Neural-network predictions for real and hypothetical materials (not first-principles results)

| formula | symmetry | theory | elastic shear modulus [GPa] |
|---|---|---|---|
| MnRh4Fe5 | C2 | ML-r2SCAN | 78 |
| Al2 Ge1 Ni2 O7 | P-421m | ML-r2SCAN | 77 |
| Cl6 Hg2 Ti1 | Pnnm | ML-r2SCAN+U+rVV10 | 8.0 |
| Cl1 O1 Ru1 | I4/m | ML-r2SCAN+U | 24.7 |